Estimates for ideal, clean interfaces

film of L10 MnPt(001) on tetragonal AlInAs2(001) [zincblende (100)] by estimated r2SCAN+rVV10 (remark: this method failed a lab check: work of separation) -> work of separation 2 J/m²
film of TiSi2(010) [Fddd] on orthorhombic IrSi(101) by estimated r2SCAN+rVV10 -> work of separation 3.1 J/m²
R-3c AlF3(10-14) on Fm-3m K2Se(110) by estimated r2SCAN+rVV10 -> work of separation 0.7 J/m²
Pm-3m CoAl(110) on P21/m MoTe2(001) by estimated r2SCAN+rVV10 -> work of separation 1.1 J/m²
film of TiSi2(010) [Fddd] on spinel ZnCr2O4(100) by estimated r2SCAN+rVV10 (remark: this method failed a lab check: work of separation) -> work of separation 2.3 J/m²
film of fcc Ni(100) on bcc V(100) by estimated r2SCAN+rVV10 -> work of separation 4.8 J/m²
film of hexagonal NiAs(10-11) on tetragonal CuBSe2(110) by estimated r2SCAN+rVV10 (remark: this method failed a lab check: work of separation) -> work of separation 0.8 J/m²
film of trigonal MgBe2N2(0001) on cubic AlAs(111)A by estimated r2SCAN+rVV10 -> work of separation 0.8 J/m²
film of tetragonal AlInP2(100) [zincblende (110)] on rhombohedral B6P(01-12) by estimated r2SCAN+rVV10 -> work of separation 1.8 J/m²
film of Ba(110) on NbC(001) by estimated r2SCAN+rVV10 (remark: this method has passed no lab check, and failed one on pairs that react) -> work of separation 1.3 J/m²
film of hexagonal Sr(10-11) on TiSi2(010) [Fddd] by estimated r2SCAN+rVV10 -> work of separation 1.9 J/m²
film of orthorhombic Pt2Ge3(100) on orthorhombic W2C(101) by estimated r2SCAN+rVV10 -> work of separation 4.1 J/m²
film of cubic LiZn(111) on β-PbF2(111) by estimated r2SCAN+rVV10 (remark: this method failed a lab check: work of separation) -> work of separation 1.1 J/m²
Pm-3m BaNbO3(110) on Fd-3m LaNi2(110) by estimated r2SCAN+rVV10 -> work of separation 1.8 J/m²
R-3m Bi(0001) on Fd-3m HfMo2(100) by estimated r2SCAN+rVV10 -> work of separation 2.3 J/m²
film of pyrite-type CuS2(100) on rutile IrO2(101) by estimated r2SCAN+rVV10 -> work of separation 1.1 J/m²